Surrogate-model predictions for known or invented materials

In in the Ag matrix (T = 600 K)
functional: ML-r2SCAN
intergranular segregation free energy: -0.1 eV

B in the Pd matrix (T = 800 K)
functional: ML-r2SCAN
intergranular segregation free energy: -0.3 eV

Y in the W matrix (T = 600 K)
functional: ML-r2SCAN
intergranular segregation free energy: -1.9 eV

Mn in Ir at 750 K
functional: ML-r2SCAN
intergranular segregation free energy: -0.1 eV

In in Pt at 550 K
functional: ML-r2SCAN
intergranular segregation free energy: -0.2 eV

Na in the Ta matrix (T = 600 K)
functional: ML-r2SCAN
intergranular segregation free energy: -1.0 eV

Tl in the Pt matrix (T = 500 K)
functional: ML-r2SCAN
intergranular segregation free energy: -0.5 eV

Mn in the Ag matrix (T = 750 K)
functional: ML-r2SCAN
intergranular segregation free energy: 0.0 eV

Au in the Ir matrix (T = 400 K)
functional: ML-r2SCAN
intergranular segregation free energy: -0.7 eV

W in the Ta matrix (T = 600 K)
functional: ML-r2SCAN
intergranular segregation free energy: -0.1 eV

O in the Pt matrix (T = 550 K)
functional: ML-r2SCAN
intergranular segregation free energy: -0.5 eV

Co in hcp Co at 850 K
functional: ML-r2SCAN
intergranular segregation free energy: -0.1 eV

Ge in the W matrix (T = 650 K)
functional: ML-r2SCAN
intergranular segregation free energy: -1.5 eV

Nb in Ru at 400 K
functional: ML-r2SCAN
intergranular segregation free energy: -0.3 eV

Cr in Ta at 550 K
functional: ML-r2SCAN
intergranular segregation free energy: -0.6 eV

S in the Ta matrix (T = 750 K)
functional: ML-r2SCAN
intergranular segregation free energy: -2.3 eV

P in the Ti matrix (T = 900 K)
functional: ML-r2SCAN
intergranular segregation free energy: -0.7 eV

La in the Pt matrix (T = 600 K)
functional: ML-r2SCAN
intergranular segregation free energy: -1.4 eV

B in Pd at 400 K
functional: ML-r2SCAN
intergranular segregation free energy: -0.4 eV

Zn in Pd at 850 K
functional: ML-r2SCAN
intergranular segregation free energy: -0.1 eV

Sc in the Cu matrix (T = 700 K)
functional: ML-r2SCAN
intergranular segregation free energy: -0.8 eV

K in the Ti matrix (T = 400 K)
functional: ML-r2SCAN
intergranular segregation free energy: -0.6 eV

Cl in the Mo matrix (T = 650 K)
functional: ML-r2SCAN
intergranular segregation free energy: -2.2 eV

Ba in Cu at 450 K
functional: ML-r2SCAN
intergranular segregation free energy: -2.3 eV

Hg in the Mo matrix (T = 400 K)
functional: ML-r2SCAN
intergranular segregation free energy: -1.3 eV

Pd in the Al matrix (T = 900 K)
functional: ML-r2SCAN
intergranular segregation free energy: -0.4 eV

Zn in Au at 550 K
functional: ML-r2SCAN
intergranular segregation free energy: -0.2 eV

La in the Ni matrix (T = 400 K)
functional: ML-r2SCAN
intergranular segregation free energy: -2.2 eV

In in the Pd matrix (T = 650 K)
functional: ML-r2SCAN
intergranular segregation free energy: -0.1 eV

Tc in Cu at 550 K
functional: ML-r2SCAN
intergranular segregation free energy: -0.3 eV

Ge in hcp Co at 600 K
functional: ML-r2SCAN
intergranular segregation free energy: -0.3 eV

La in the Ta matrix (T = 850 K)
functional: ML-r2SCAN
intergranular segregation free energy: -1.3 eV